# A fitted model's guesses for known or invented materials (not calculations)

(11$\bar{2}$0) trigonal C$_2$Hf$_3$S$_2$Zr surface [P3m1]
functional: ML-optB86b-vdW
surface energy σ: 2.3 J/m2

hexagonal thorium manganese germanide (ThMnGe) [P$\bar{6}$2m], (21$\bar{3}$1) surface plane
functional: ML-r²SCAN
surface energy σ: 1.4 J/m2